Surrogate-model predictions for possibly hypothetical materials

crystal & method & remark & barrier height ΦBn [eV] \\
\hline
monolayer phosphorene on TaSe2 & ML-r²SCAN+rVV10 with HSE06 band edges & this method failed a lab check & 1.33 \\
PdTe2/PtS2 monolayer contact & ML-r²SCAN+rVV10 with HSE06 band edges & this method failed a lab check & 0.74 \\
Nb(110)/arsenene monolayer contact & ML-r²SCAN+rVV10 with HSE06 band edges & this method failed a lab check & 0.86 \\
NiTe2/phosphorene monolayer contact & ML-r²SCAN+rVV10 with HSE06 band edges & this method failed a lab check & 0.72 \\